Estimates, from a fitted model

Columns: ML-estimated elastic modulus E [GPa]; ML-estimated bulk modulus [gigapascals]; ML-estimated volume per atom [Å^3]; ML-estimated Debye temperature [kelvins]
Ti3Si0.28Ge0.72C2 (P63/mmc): 318, 180, 12.18, 731
Sn2Cd: 35.4, 46, 26.0, 149
IrSe: 136, 160, 16.82, 232
Rb5Sn0.01In0.99Pb8: 21.4, 18, 39.6, 112
IrCr2: 305, 260, 12.83, 429
Cs4O3: 19.8, 23, 28.4, 128
NbTiZrHfB4: 397, 200, 12.04, 629
NbPSr: 104, 74, 23.0, 289
CrNaKO4: 39.8, 32, 15.69, 330
Zr0.2Hf0.8N: 400, 250, 11.65, 448
NbC2: 495, 290, 9.68, 841
Al0.498Mn0.4693Tm0.0247Rh1.008: 221, 190, 13.89, 365
In4MnTi4N: 156, 120, 16.90, 334
Cs2Eu2BeF10: 43.8, 34, 17.18, 229
ErCd12: 73, 57, 21.8, 206
Co2Ca: 94, 90, 16.07, 317